## 1L-WSe2 in contact with AuIn2 (111)
ML-r²SCAN+rVV10 results
work of adhesion W_adh for rigid separation: 0.4 J/m2

## 1L-TiS3 in contact with TaS2
ML-r²SCAN+rVV10 results
work of adhesion W_adh for rigid separation: 0.3 J/m2

## 1L-Bi2Te3 in contact with ZrC (100)
ML-r²SCAN+rVV10 results
work of adhesion W_adh for rigid separation: 0.5 J/m2

## monolayer h-BN on Sb(0001)
ML-r²SCAN+rVV10 results
work of adhesion W_adh for rigid separation: 0.2 J/m2

## 1L-WSe2 in contact with RhTe2
ML-r²SCAN+rVV10 results
work of adhesion W_adh for rigid separation: 0.3 J/m2

## monolayer MoSi2N4 on Pt3Sn(111)
ML-r²SCAN+rVV10 results
work of adhesion W_adh for rigid separation: 0.5 J/m2

## 1L-HfSe2 in contact with Cr (110)
ML-r²SCAN+rVV10 results
work of adhesion W_adh for rigid separation: 1.9 J/m2

## 1L-SnO in contact with Pd (111)
ML-r²SCAN+rVV10 results
work of adhesion W_adh for rigid separation: 2.3 J/m2

## monolayer phosphorene on Bi(0001)
ML-r²SCAN+rVV10 results
work of adhesion W_adh for rigid separation: 0.4 J/m2

## 1L-BiOBr in contact with NbS2
ML-r²SCAN+rVV10 results
work of adhesion W_adh for rigid separation: 0.2 J/m2

## 1L-SnSe2 in contact with ZrSiSe
ML-r²SCAN+rVV10 results
work of adhesion W_adh for rigid separation: 0.2 J/m2

## monolayer phosphorene on Mo(111)
ML-r²SCAN+rVV10 results
work of adhesion W_adh for rigid separation: 5.6 J/m2

## 1L-GeSe in contact with AuIn2 (111)
ML-r²SCAN+rVV10 results
work of adhesion W_adh for rigid separation: 0.6 J/m2

## monolayer PtS2 on Co(10-10)
ML-r²SCAN+rVV10 results
work of adhesion W_adh for rigid separation: 2.1 J/m2

## 1L-MoSe2 in contact with Ta2Se
ML-r²SCAN+rVV10 results
work of adhesion W_adh for rigid separation: 0.3 J/m2

## 1L-MoSi2N4 in contact with Ir (110)
ML-r²SCAN+rVV10 results
work of adhesion W_adh for rigid separation: 0.8 J/m2